ML estimates for materials that may not exist (not first-principles results).

[ML-GGA-PBEsol] Nb24Si7GeMo16 (#164): density = 8.8 g/cm³
[ML-r²SCAN] LaMg2Ru9 (#166): density = 9 g/cm³
[ML-r2SCAN+rVV10] Cs2MoO2F4 (Cm): density = 4.7 g/cm³
[ML-r²SCAN] ZnNi3Ge2 (#194): density = 8.5 g/cm³
[ML-r²SCAN] Ca5Ta4Ir (P4/mmm): density = 6.8 g/cm³
[ML-r²SCAN] Ti6Sn2Te (P-62m): density = 6.4 g/cm³
[ML-r²SCAN] Sc7HfO4N4 (#65): density = 5.7 g/cm³
[ML-r²SCAN] Hf2Ge (#189): density = 12 g/cm³
[ML-r²SCAN] LaAl3Ga (#47): density = 4.6 g/cm³
[ML-r²SCAN] Fe2Co2C3 (#6): density = 7.3 g/cm³
[ML-r²SCAN] Ba2NbF8 (#8): density = 5.1 g/cm³
[ML-r²SCAN] Ti4Cr9 (R-3m): density = 6.3 g/cm³
[ML-r²SCAN] BaNa2Mg4Nb2O11 (#141): density = 4.5 g/cm³
[ML-r2SCAN+rVV10] RbBeScCl6 (#163): density = 2.3 g/cm³
[ML-GGA-PBEsol] Cu3In (#221): density = 9 g/cm³
[ML-r2SCAN+rVV10] AmS2I2 (#2): density = 5.4 g/cm³